compound, symmetry, method, reflectance (450 nm) [%]
Sr3Pt7Ga4, C2/m, ML-r2SCAN meta-GGA, 51.2
Ti2S2Ni, I4/mmm, ML-r2SCAN meta-GGA, 43.2
MgAg4Ga3, P4/mmm, ML-r2SCAN meta-GGA, 74.6
HoIrSi, Pnma, ML-r2SCAN meta-GGA, 42.9
Ba3Ir7O18, R-3m, ML-r2SCAN meta-GGA, 18.8
Sr2Ta2O5Br, P4/mmm, ML-r2SCAN meta-GGA, 5.6
LaMg4Cu, Pmma, ML-r2SCAN meta-GGA, 65.7
V12WSn3, Pmmm, ML-r2SCAN meta-GGA, 55.6
Zr3RhAl3Si2, P-62m, ML-r2SCAN meta-GGA, 49.3
Hf18Nb2Ga6Ir3Pt, P4/mmm, ML-r2SCAN meta-GGA, 51.4
Ba3Pt4Sn2Ga2, R3m, ML-r2SCAN meta-GGA, 39.3
K2Na7Li7, C2, ML-r2SCAN meta-GGA, 74.7
Pd5CdZn6, Cmmm, ML-r2SCAN meta-GGA, 42.6
HoPd3Se4, Pm-3n, ML-r2SCAN meta-GGA, 38.6
TaIr3Al2, Pmma, ML-r2SCAN meta-GGA, 47.2
Sc3RuRh2Al3, P-62m, ML-r2SCAN meta-GGA, 51.8
Ag5Sn2Ga5, C2/m, ML-r2SCAN meta-GGA, 76.5
Pt2AuSi4, C2/m, ML-r2SCAN meta-GGA, 48.0
Th3AlIn12Fe9Sb3, R3c, ML-r2SCAN meta-GGA, 54.2
Cs2Sc2Sb2S, I4/mmm, ML-r²SCAN+rVV10, 34.7
Sr2Ag4GaSi3, I212121, ML-r2SCAN meta-GGA, 38.7
Ca2Y4Al18Zn2Ir3, P4/mmm, ML-r2SCAN meta-GGA, 55.0
BaMo6Te8, R-3, ML-r2SCAN meta-GGA, 42.1
CaIn3Ge, P4mm, ML-r2SCAN meta-GGA, 66.9